These calculated values have been blurred a little, so none is exact

compound  space group  system  method  remark  result
YOF  R-3m  interstitial H diffusion, rhombohedral, charge -1  approximate HSE06  -  migration barrier (in all three dimensions) 1.82 eV
zinc-blende ZnSe  -  P_i(+1)  approximate r2SCAN  -  rate-limiting migration barrier (in all three dimensions) 0.71 eV
SrTiO3  I4/mcm  +4 state of C in interstitial configuration, tetragonal  approximate r2SCAN  -  migration barrier (in all three dimensions) 2.33 eV
HfO2  P21/c  H migration by the interstitial mechanism, monoclinic, charge -1  approximate r2SCAN  The r2SCAN search in the smaller supercell gave a path whose top lies 0.5 eV above this path's highest saddle in that same cell  migration barrier (within the (1 0 0) plane) 1.78 eV
GeO2  P3121  interstitial P atoms with charge -1, α-quartz  approximate HSE06  In r2SCAN a form with the displaced host atom further from the guest, or the host further rearranged, lies up to 0.3 eV below the lowest compact form  activation energy for migration (in all three dimensions) 2.04 eV
Si  Fd-3m  migration of interstitial Sn, diamond-cubic, charge +2  approximate r2SCAN  -  hopping barrier for long-range diffusion (in all three dimensions) 1.38 eV
monoclinic ZrO2  -  As interstitial, q = +5  approximate HSE06  -  migration barrier (along [1 0 1]) 2.16 eV
Pt  Fm-3m  Ni substituting Pt and migrating via a Pt vacancy, fcc  approximate r2SCAN  -  migration barrier (in all three dimensions) 1.43 eV